Rough figures, taken from calculations and perturbed at random

approximate HSE06 predicts that Ge on Al's site next to interstitial O in α-Al2O3 has a binding energy (positive if they attract) (Ge_Al(+1) + O_i(0) → Ge_Al–O_i(+1)) of -0.45 eV.
approximate HSE06 gives N on O's site next to a vacancy of O in polar orthorhombic HfO2 (remark: a level of N_O–v_O may be missing) a stabilization energy of the pair in N_O(-1) + v_O(+2) → N_O–v_O(+1) of 0.82 eV.